Estimates from a network trained on simulations for possibly hypothetical materials (not first-principles results).

ML-r²SCAN with HSE06 band edges predicts that ditantalum silicide/F-terminated diamond(001) (remark: this method failed a lab check) has a Φ_Bn of 0.87 eV.
ML-r²SCAN with HSE06 band edges predicts that ScZn on AlN(0001) (remark: this method failed a lab check) has a Φ_Bn of 2.81 eV.
ML-r²SCAN with HSE06 band edges predicts that calcium/gallium nitride (0001) (remark: this method failed a lab check) has a Φ_Bn of 0.73 eV.
ML-r²SCAN with HSE06 band edges gives BaSi₆/silicon(110) (remark: this method failed a lab check) a Φ_Bn of 0.66 eV.
ML-r²SCAN with HSE06 band edges gives zirconium monosilicide/gallium nitride (0001) (remark: this method failed a lab check) a Φ_Bn of 0.73 eV.
ML-r²SCAN with HSE06 band edges predicts that V₃Ir/InAlAs₂(001) (remark: this method failed a lab check) has a Φ_Bn of 0.65 eV.
ML-r²SCAN with HSE06 band edges predicts that lanthanum hexaboride/gallium phosphide (110) (remark: this method failed a lab check) has a Φ_Bn of 1.09 eV.
ML-r²SCAN with HSE06 band edges predicts that Y₂Au/β-Ga₂O₃(-201) (remark: this method failed a lab check) has a Φ_Bn of -0.23 eV.
ML-r²SCAN with HSE06 band edges predicts that TaSn₂/3C-SiC(001) (remark: this method failed a lab check) has a Φ_Bn of 0.45 eV.
ML-r²SCAN with HSE06 band edges gives LaPt₂/diamond(111) (remark: this method failed a lab check) a Φ_Bn of 4.03 eV.
ML-r²SCAN with HSE06 band edges gives calcium disilicide/3C-SiC(001) (remark: this method failed a lab check) a Φ_Bn of 0.27 eV.
ML-r²SCAN with HSE06 band edges gives Hf₂Cu/germanium(111) (remark: this method failed a lab check) a Φ_Bn of 0.47 eV.
ML-r²SCAN with HSE06 band edges predicts that MgGa₂/AlGaAs₂(110) (remark: this method failed a lab check) has a Φ_Bn of 0.93 eV.
ML-r²SCAN with HSE06 band edges gives Rh₂Sb/diamond(110) (remark: this method failed a lab check) a Φ_Bn of 4.19 eV.
ML-r²SCAN with HSE06 band edges predicts that RhPb2 on InAlAs2(001) (remark: this method failed a lab check) has a Φ_Bn of 0.65 eV.
ML-r²SCAN with HSE06 band edges predicts that Ti2Pd on diamond(111) (remark: this method failed a lab check) has a Φ_Bn of 3.86 eV.